Estimates from a network trained on simulations for known or invented materials.

ML-DFT (r2SCAN) run on a-SiO₂/a-HfO₂ interface with B–Li oxide interlayer (cation ratio 50:50) (remark: a learned potential made the glass; this method failed a lab check; the HfO2 is largely crystalline) finished: threshold shift = -0.714 V
ML-DFT (r2SCAN) run on a-SiO₂/a-HfO₂ interface with Pa–Sm oxide interlayer (cation ratio 75:25) (remark: a learned potential made the glass; this method failed a lab check; the HfO2 is largely crystalline) finished: threshold shift = -0.199 V
ML-DFT (r2SCAN) run on amorphous SiO2/HfO2 with an oxide layer of 75% Li and 25% C (remark: a learned potential made the glass; this method failed a lab check; the HfO2 is largely crystalline) finished: threshold shift = -0.913 V
ML-DFT (r2SCAN) run on a-SiO₂/a-HfO₂ interface with Zr–Nd oxide interlayer (cation ratio 75:25) (remark: a learned potential made the glass; this method failed a lab check; the HfO2 is largely crystalline) finished: threshold shift = -0.225 V